## LaPdY (space group Pnma), (010) surface
an ML model of the study of adsorption in HSE06 (starting from r²SCAN's structures) results
adsorption energy of CO by HSE06: -2.5 eV

## (010) Ni7Pd5 surface (space group #12)
ML-r²SCAN results
work function: 4.7 eV

## ZnV2OTe2 (space group #8), Zn–V exchange defect, charge: 0
ML-r²SCAN results
energy to exchange two nearby atoms: 1.3 eV

## IrTe2/1L BiOBr junction
ML-r²SCAN+rVV10 results
unrelaxed work of separation: 0.2 J/m²

## Ta2Nb4V6O21 (space group #1)
ML-r²SCAN+U and HSE06 results
electronic permittivity: 6.4

## Ca2OSe (space group P63/mmc), neutral Se vacancy, Se-rich
ML-r²SCAN+rVV10 results
formation energy: 5.2 eV

## Hg2ZnO3 (space group #14)
ML-r²SCAN+rVV10 results
mean electron effective mass: 0.4 m_e

## ZnNbN (space group #25), neutral vacancy on the Nb sublattice, under niobium-rich conditions
ML-r²SCAN results
formation energy: 3.2 eV